MgTiO3 (010) surface (space group Pnma, No. 62)
functional: ML-r2SCAN+rVV10
E_vac − E_VBM: 6.5 eV

GaAsO4 (112) surface (space group Cmcm, No. 63)
functional: ML-DFT-r2SCAN
E_vac − E_VBM: 8.3 eV

BiMg2AlO6 (01-12) surface (space group R3, No. 146)
functional: ML-DFT-r2SCAN
E_vac − E_VBM: 6.2 eV

BaP2TeO8 (10-11) surface (space group R32, No. 155)
functional: ML-DFT-r2SCAN
E_vac − E_VBM: 6.3 eV

CdSnSe3 (011) surface (space group C2221, No. 20)
functional: ML-r2SCAN+rVV10
E_vac − E_VBM: 6.0 eV

KRb2Ta3Br18 (100) surface (space group I41/a, No. 88)
functional: ML-r2SCAN+rVV10
E_vac − E_VBM: 7.0 eV

NaCa2ICl4 (0001) surface (space group P-3m1, No. 164)
functional: ML-DFT-r2SCAN
E_vac − E_VBM: 7.2 eV

ordered Ba0.5Ca0.5O (10-14) surface (space group R-3m, No. 166)
functional: ML-DFT-r2SCAN
E_vac − E_VBM: 3.4 eV

Lu2ThHfON4 (103) surface (space group I4/mcm, No. 140)
functional: ML-DFT-r2SCAN
E_vac − E_VBM: 3.7 eV

GeSiAs2 (space group P2/m), (101) surface
functional: ML-r2SCAN+rVV10
E_vac − E_VBM: 5.5 eV

Sr6NiW2O13Cl5 (100) surface (space group P-1, No. 2)
functional: ML-r2SCAN+rVV10
E_vac − E_VBM: 6.3 eV

RbC2N3 (111) surface (space group P21/c, No. 14)
functional: ML-DFT-r2SCAN
E_vac − E_VBM: 5.6 eV

BeRuF6 (11-20) surface (space group R-3m, No. 166)
functional: ML-r2SCAN+rVV10
E_vac − E_VBM: 8.0 eV

Ba2ZnOsO6 (space group P21/c), (11-3) surface
functional: ML-r2SCAN+U
E_vac − E_VBM: 4.6 eV

Cs2K2Ta3CuF22 (111) surface (space group P-1, No. 2)
functional: ML-DFT-r2SCAN
E_vac − E_VBM: 8.8 eV

K2MgBr4 (111) surface (space group Fd-3m, No. 227)
functional: ML-r2SCAN+rVV10
E_vac − E_VBM: 5.9 eV

CaBiSbTe4 (01-1) surface (space group P-1, No. 2)
functional: ML-DFT-r2SCAN
E_vac − E_VBM: 5.1 eV

Rb3InS3 (100) surface (space group P213, No. 198)
functional: ML-r2SCAN+rVV10
E_vac − E_VBM: 3.9 eV

Na4Fe2O5 (101) surface (space group Pnna, No. 52)
functional: ML-DFT-r2SCAN
E_vac − E_VBM: 3.5 eV

Ge2P2S6 (011) surface (space group P21/c, No. 14)
functional: ML-r2SCAN+rVV10
E_vac − E_VBM: 6.1 eV

RbMoReO7 (space group Cmc21), (010) surface
functional: ML-r2SCAN+U+rVV10
E_vac − E_VBM: 6.4 eV

Li8PbS6 (0001) surface (space group R-3, No. 148)
functional: ML-DFT-r2SCAN
E_vac − E_VBM: 5.0 eV

La10Ni7Al12O36 (001) surface (space group C2/m, No. 12)
functional: ML-DFT-r2SCAN
E_vac − E_VBM: 3.6 eV

Li6BrCl5 (001) surface (space group C2/m, No. 12)
functional: ML-DFT-r2SCAN
E_vac − E_VBM: 7.3 eV